# ML estimates for materials that may not exist

Formula  Method  Remark  Work of separation [J/m²]
hexagonal AuSn (10-11)/tetragonal Sr2ZnN2 (001) stack  ML-r2SCAN+rVV10  this method failed a lab check  1.3
mullite-type Bi2Al4O9 (100)/stannite Cu2CdGeTe4 (110) stack  ML-r2SCAN+rVV10  this method failed a lab check  0.5
hexagonal MoTe2 (0001)/orthorhombic SrN6 (001) stack  ML-r2SCAN+rVV10  this method failed a lab check  0.2
tetragonal ZnGeAs2 (101)/tetragonal HgCdTe2 (001) [zincblende (100)] stack  ML-r2SCAN+rVV10  this method failed a lab check  0.5
P63/mmc Pt2B(0001) on F-43m ZnS(111)B, fit 2  ML-r2SCAN+rVV10  this method failed a lab check  1.8
anti-ThCr2Si2-type La2BiO2 (103)/monoclinic CuAl (001) stack  ML-r2SCAN+rVV10  this method failed a lab check  1.6
rhombohedral Ba3W2O9 (11-20)/tetragonal BaWO4 (101) stack  ML-r2SCAN+rVV10  this method failed a lab check  0.9
Pnma LaGaO3(100) on P4/mmm NbRu(101)  ML-r2SCAN+rVV10  this method failed a lab check  2.8
cubic BAs (110)/cubic BaSnO3 (100) stack  ML-r2SCAN+rVV10  this method failed a lab check  1.4
rock-salt TbAs (100)/rhombohedral LiTaO3 (11-20) stack  ML-r2SCAN+rVV10  this method failed a lab check  1.2
orthorhombic La2TiO5 (001)/hexagonal HfB2 (0001) stack, coincidence cell 3  ML-r2SCAN+rVV10  this method failed a lab check  2.6
rhombohedral TlErS2 (0001)/orthorhombic SrGd2O4 (001) stack  ML-r2SCAN+rVV10  this method failed a lab check  0.4
tetragonal YSi2 (101)/6H SiC (0001)B stack  ML-r2SCAN+rVV10  this method failed a lab check  3.6
hexagonal InN (10-10)/rhombohedral Bi2Te3 (0001) stack  ML-r2SCAN+rVV10  this method failed a lab check  0.6
monoclinic AlNbO4 (110)/tetragonal CuGaS2 (110) stack  ML-r2SCAN+rVV10  this method failed a lab check  0.8
cubic Si (100)/delafossite PtCoO2 (01-12) stack  ML-r2SCAN+rVV10  this method failed a lab check  2.5
P42/mnm IrO2(110) on R-3m CsICl2(01-12)  ML-r2SCAN+rVV10  this method failed a lab check  1.1
orthorhombic HfTe5 (010)/cubic InP (100) stack  ML-r2SCAN+rVV10  this method failed a lab check  0.3
cubic Ir (111)/palmierite-type Sr3V2O8 (0001) stack  ML-r2SCAN+rVV10  this method failed a lab check  0.8
SiC (110) [F-43m]/cubic PbSe (111) stack  ML-r2SCAN+rVV10  this method failed a lab check  0.9
Pnma SnSe(100) on I-42d AgGaSe2(101), fit 2  ML-r2SCAN+rVV10  this method failed a lab check  0.4
hexagonal Nb2AlC (0001)/monoclinic PbTi3O7 (100) stack  ML-r2SCAN+rVV10  this method failed a lab check  2.0
fcc Rh (100)/hexagonal LaGa2 (10-11) stack  ML-r2SCAN+rVV10  this method failed a lab check  4.0
fcc Ag (100)/trigonal Ta2C (10-10) stack, coincidence cell 3  ML-r2SCAN+rVV10  this method failed a lab check  3.2